Machine-learning estimates, not calculations

We ran ML-HSE06 on substitutional strontium on the hafnium site complexed with substitutional potassium on the hafnium site in baddeleyite-type HfO2 (remark: shallow levels aren't counted) and found that its E_CBM - E(5−/3−) is 3.11 eV.